These calculated values have been blurred a little, so none is exact

An As atom occupying a Si lattice site neighboring a Be atom occupying a Si lattice site (AsSi–BeSi) in 4H-CSi was studied in approximate HSE06, where its binding energy for (As_Si–Be_Si) (q = 0) formed from As_Si (q = +1) + Be_Si (q = -1) (positive if bound) equals 0.55 eV.